# A fitted model's guesses (not first-principles results)

Compound	Symmetry	System	Functional	Remark	(0/+) CTL below the CBM [eV]
Ag4CdGe2S7	Cc	In at the Cd position	ML-r2SCAN with HSE06 band edges	further charges may be stable	0.1
ordered InSb0.5P0.5	P-4m2	Bi at the In position	ML-r2SCAN with HSE06 band edges	further charges may be stable	0.0
YAgSe2	P212121	Zr at the Y position	ML-r2SCAN with HSE06 band edges	further charges may be stable	0.7
LuSbO4	C2/c	Sb on Lu's site	ML-r2SCAN with HSE06 band edges	further charges may be stable	2.2
AlB3O6 (aluminum metaborate)	Pnma	Al-on-B antisite defect	ML-DFT-HSE06	further charges may be stable	6.7
ZnSnP2 (zinc tin phosphide)	I-42d	Gd at the Zn position	ML-r2SCAN with HSE06 band edges	further charges may be stable; 4f levels left out	0.0
Li3PO4	Pmn21	V on Li's site	ML-r2SCAN with HSE06 band edges	further charges may be stable	2.5
Ag2SO3	P21/c	N on O's site	ML-r2SCAN with HSE06 band edges	further charges may be stable	3.2
ordered Hg0.5Zn0.5S	P-4m2	H interstitial defect	ML-r2SCAN with HSE06 band edges	further charges may be stable	0.0
Sc2Ta15N27	Cmcm	N-on-Ta antisite defect	ML-r2SCAN with HSE06 band edges	further charges may be stable	1.1
Y2AlN3	Imm2	N-on-Al antisite defect	ML-r2SCAN with HSE06 band edges	further charges may be stable	1.2
MgHg2S3	Cmc21	H interstitial defect	ML-r2SCAN+rVV10 with HSE06 band edges	further charges may be stable	0.0
Be2W3O8	P63mc	O vacancy	ML-DFT-HSE06	further charges may be stable	1.7
Ca4P6N12S	I-43m	Be at the Ca position	ML-DFT-HSE06	further charges may be stable	5.3
ordered MgSe0.5S0.5	P3m1	Se vacancy	ML-DD-RSH-CAM	further charges may be stable	1.9
Cd19Se13S6	C2	S self-interstitial	ML-r2SCAN+rVV10 with HSE06 band edges	further charges may be stable	1.3
CuBSe2	I-42d	Mg on Cu's site	ML-r2SCAN with HSE06 band edges	further charges may be stable	0.1
Sr2LuNbO6	Pc	Fe at the Nb position	ML-DFT-HSE06	further charges may be stable	4.1
PbSiO4	Cmmm	H interstitial defect	ML-DFT-HSE06	further charges may be stable	0.0
CdGeAsP	Cc	interstitial H	ML-DFT-HSE06	further charges may be stable	0.0
Mg3TeSe2	Cc	F at the Se position	ML-r2SCAN+rVV10 with HSE06 band edges	further charges may be stable	0.8
InSe (indium monoselenide)	P63/mmc	Cl at the Se position	ML-DFT-HSE06	further charges may be stable	0.0
Sr2(NO3)(OH)3	P-62m	F at the O position	ML-DFT-HSE06	further charges may be stable	3.5